Estimates for ideal, clean interfaces

surrogate r2SCAN+rVV10 gives ScTe(10-13) [P6$_{3}$/mmc] with a Li(110) [Im-3m] overlayer an interfacial work of separation of 1.07 J m⁻².
surrogate r2SCAN+rVV10 gives AgLaOS(102) [P4/nmm] with a LaCuOSe(102) [P4/nmm] overlayer an interfacial work of separation of 1.59 J m⁻².
surrogate r2SCAN+rVV10 predicts that GeO$_{2}$(100) [P4$_{2}$/mnm] with a Cu$_{2}$CdSnTe$_{4}$(001) [I-42m] overlayer has an interfacial work of separation of 0.38 J m⁻².
surrogate r2SCAN+rVV10 predicts that Fe$_{3}$Al$_{2}$Si$_{4}$(021) [Cmcm] with a WSi$_{2}$(001) [I4/mmm] overlayer has an interfacial work of separation of 3.26 J m⁻².
surrogate r2SCAN+rVV10 predicts that Na$_{2}$PtO$_{2}$(001) [Immm] with a BaZnF$_{4}$(110) [Cmc2$_{1}$] overlayer has an interfacial work of separation of 1.07 J m⁻².
surrogate r2SCAN+rVV10 gives NdAlO$_{3}$(0001) [R-3c] with a Mg(0001) [P6$_{3}$/mmc] overlayer (remark: this method failed a lab check: work of separation) an interfacial work of separation of 0.93 J m⁻².
surrogate r2SCAN+rVV10 gives MgPdF$_{6}$(0001) [R-3] with a RbTbSe$_{2}$(10-14) [R-3m] overlayer an interfacial work of separation of 1.26 J m⁻².
surrogate r2SCAN+rVV10 gives TiRu(110) [Pm-3m] with a Cu$_{2}$SnTe$_{3}$(121) [Imm2] overlayer an interfacial work of separation of 2.43 J m⁻².
surrogate r2SCAN+rVV10 predicts that SnS(100) [Pnma] with an AuSn(10-11) [P6$_{3}$/mmc] overlayer (remark: this method failed a lab check: work of separation) has an interfacial work of separation of 0.63 J m⁻².
surrogate r2SCAN+rVV10 gives Fe$_{2}$O$_{3}$(10-11) [R-3c] with a PaN(100) [Fm-3m] overlayer (remark: this method failed a lab check: work of separation) an interfacial work of separation of 3.36 J m⁻².
surrogate r2SCAN+rVV10 gives Ga$_{2}$O$_{3}$(10-11) [R-3c] with a TiO$_{2}$(112) [I4$_{1}$/amd] overlayer an interfacial work of separation of 1.2 J m⁻².
surrogate r2SCAN+rVV10 gives Pm-3m SrHg(100) on Pm-3m PaIr3(100) an interfacial work of separation of 3.21 J m⁻².
surrogate r2SCAN+rVV10 gives RuTe$_{2}$(110) [Pa-3] with an IrO$_{2}$(100) [P4$_{2}$/mnm] overlayer (remark: this method failed a lab check: work of separation) an interfacial work of separation of 1.75 J m⁻².
surrogate r2SCAN+rVV10 predicts that Cmcm ZrSi2(001) on R-3m HgIn(01-12) has an interfacial work of separation of 1.41 J m⁻².
surrogate r2SCAN+rVV10 gives La$_{2}$O$_{3}$(0001) [P-3m1] with a La$_{3}$TaO$_{7}$(110) [Cmcm] overlayer an interfacial work of separation of 1.04 J m⁻².
surrogate r2SCAN+rVV10 gives B$_{13}$C$_{2}$(01-12) [R-3m] with a Nb$_{5}$Si$_{3}$(101) [I4/mcm] overlayer an interfacial work of separation of 4.77 J m⁻².
surrogate r2SCAN+rVV10 gives ZrSi$_{2}$(010) [Cmcm] with a Fe(100) [Im-3m] overlayer an interfacial work of separation of 4.37 J m⁻².
surrogate r2SCAN+rVV10 gives TiIr$_{3}$(100) [Pm-3m] with a V$_{8}$N(100) [P4$_{2}$/mnm] overlayer an interfacial work of separation of 6.47 J m⁻².
surrogate r2SCAN+rVV10 predicts that Ga(111) [Cmce] with a Na(110) [Im-3m] overlayer has an interfacial work of separation of 1.16 J m⁻².
surrogate r2SCAN+rVV10 predicts that LaCuO$_{2}$(01-12) [R-3m] with a ScGe$_{2}$(010) [Cmcm] overlayer (remark: this method failed a lab check: work of separation) has an interfacial work of separation of 1.68 J m⁻².
surrogate r2SCAN+rVV10 predicts that Rh(001) on SiO2(111) (α-cristobalite structure) (remark: this method failed a lab check: a work of adhesion's change between two substrates) has an interfacial work of separation of 1.03 J m⁻².
surrogate r2SCAN+rVV10 predicts that IrGe(001) [Pnma] with a ZrB$_{12}$(100) [Fm-3m] overlayer has an interfacial work of separation of 2.76 J m⁻².
surrogate r2SCAN+rVV10 gives Al(001) on ZrSiO4(101) (zircon structure) (remark: this method failed a lab check: a work of adhesion's change between two substrates) an interfacial work of separation of 1.39 J m⁻².
surrogate r2SCAN+rVV10 gives Fm-3m LaSb(100) on Fm-3m Cu(111) an interfacial work of separation of 1.74 J m⁻².